- Zr2NbSn in P4/mmm: ML-DFT (r2SCAN) intraband plasma frequency 3.88 eV
- YHfCo2 in P4/mmm: ML-DFT (r2SCAN) intraband plasma frequency 4.25 eV
- Ba4Sr9Zn2Ga6Pt in R3m: ML-DFT (r2SCAN) intraband plasma frequency 1.43 eV
- BaMg2Ti2Cd4 in Cm: ML-DFT (r2SCAN) intraband plasma frequency 2.18 eV
- GaFe11Pd12Ru9 in R3m: ML-DFT (r2SCAN) intraband plasma frequency 3.16 eV
- Hf24GaB7N8 in P4/mbm: ML-DFT (r2SCAN) intraband plasma frequency 2.48 eV
- Au3Sb2 in R-3m: ML-DFT (r2SCAN) intraband plasma frequency 8.01 eV
- Cr6Ge2PSe3 in C2/m: ML-r2SCAN+rVV10 intraband plasma frequency 1.87 eV
- Mg6Ga5Ge in Cmmm: ML-DFT (r2SCAN) intraband plasma frequency 8.73 eV
- DyCd2 in P6/mmm: ML-DFT (r2SCAN) intraband plasma frequency 5.45 eV
- YTi3NiGeC in C2: ML-DFT (r2SCAN) intraband plasma frequency 2.10 eV
- CuHfVS4 in Imma: ML-DFT (r2SCAN) intraband plasma frequency 0.82 eV
- LaPtGa6 in P-3m1: ML-DFT (r2SCAN) intraband plasma frequency 4.68 eV
- La3Zr2Sc2Al11 in P2/m: ML-DFT (r2SCAN) intraband plasma frequency 2.61 eV
- HfPtPd2Ag2In2 in P-4m2: ML-DFT (r2SCAN) intraband plasma frequency 5.17 eV
- Ca5Au2Cd in I4/mcm: ML-DFT (r2SCAN) intraband plasma frequency 2.95 eV